Approximate values from a learned model for known or invented materials (not first-principles results).

[ML-r2SCAN+rVV10] (011) ZnS2O6·6H2O surface (P-1): surface energy = 0.3 J/m^2
[ML-hybrid DFT (HSE06)] Y3BiS6 (R-3): estimated energy band gap = 2.9 eV